Wherever a method is named below, the value is a machine-learned estimate of what it would give, not a calculation or measurement. Some random noise has been added.

We consider a Sn–H defect pair (Sn_{Ca}–H_{F}) in fluorite CaF2, for which the estimated HSE06 pairing energy for neutral pair from neutral constituents (> 0 is attractive) is 4.5 eV.
Checked the estimated HSE06 pair binding energy for neutral pair from neutral constituents (positive if bound) for H on As's site next to interstitial Al in CuAu-I ordered InGaAs2 (P-4m2, an ordered alloy) and got 2.4 eV.
Property: E_bind (neutral pair from neutral constituents, energy cost of separating the pair); system: interstitial Ag next to interstitial Na in 2H-WSe2 (P63/mmc); estimated HSE06 value: about 0.91 eV.
The estimated HSE06 result for the binding energy for neutral defects (isolated defects minus complex) of a vacancy of Zn next to Al on In's site in InGaZnO4 (P2/m, an ordered alloy) is 0.0 eV.
Result for a substitutional La impurity at the Zn site adjacent to B at an interstitial site in wurtzite zinc monoxide (P63mc, no. 186), estimated HSE06 level, E_bind (positive if bound) for neutral defects: 0.2 eV.
Estimated HSE06 | the Sb_As–Au_i center in cubic boron arsenide | pair binding energy (neutral defects, positive means attraction) | 0.2 eV
The value we adopt for the estimated HSE06 binding energy (positive if they attract) (between neutral defects) of the Sb$_\text{O}$–H$_\text{O}$ center in cassiterite (tin(IV) oxide) is 0.0 eV.
For C on As's site next to Ru on Ga's site in CuAu-I ordered InGaAs2 (P-4m2, an ordered alloy), the binding energy E_b (isolated defects minus complex) for neutral defects at the estimated HSE06 level of theory is about 0.23 eV.
For a system consisting of the vanadium interstitial paired with Al substituting for B in cubic BAs, the estimated HSE06 E$_b$ (neutral defects, positive means attraction) is about 0.3 eV.
[estimated HSE06] The binding energy of the complex (isolated defects minus complex) for neutral pair from neutral constituents for the Li$_{\mathrm{Ti}}$-Zr$_{\mathrm{i}}$ complex in anatase (titanium dioxide) is about 6.56 eV.
We consider the Te_N–Hfᵢ pair in β-silicon nitride, for which the estimated HSE06 binding energy of the complex (neutral defects, positive = bound) is -0.1 eV.
The short answer is that the estimated HSE06 binding energy (positive if they attract) (between neutral defects) for the Agᵢ–Taᵢ complex in θ-aluminum(III) oxide is -0.8 eV.
With estimated HSE06, the E_bind (neutral pair from neutral constituents, isolated defects minus complex) for the (Br_S + Fe_i) complex in cubic zinc sulfide is about 0.1 eV.
With exchange and correlation described by estimated HSE06, the binding energy (positive if they attract) (between neutral defects) for the chlorine–scandium complex (Cl<sub>i</sub>–Sc<sub>i</sub>) in θ-alumina (#12) is about 5.78 eV.
With estimated HSE06, the pairing energy (neutral defects, > 0 is attractive) for Ta on Ga's site next to interstitial O in InGaZnO4 (P2/m, an ordered alloy) is 2.87 eV.
System: the nearest-neighbour pair of substitutional arsenic on the Mo site and magnesium substituting for Te in single-layer MoTe2; functional: estimated HSE06; pairing energy (isolated neutral defects minus neutral pair, positive if bound): 1.41 eV.
